Properties predicted by machine learning for materials that may not exist

[ML-r²SCAN+rVV10] glassy Sn0.93Zr0.07O0.918N0.721 (remark: a learned potential made the glass): ΔE_form = -1.08 eV/atom
[ML-r²SCAN+rVV10] amorphous Y52Ge48 oxide (remark: a learned potential made the glass): ΔE_form = -2.84 eV/atom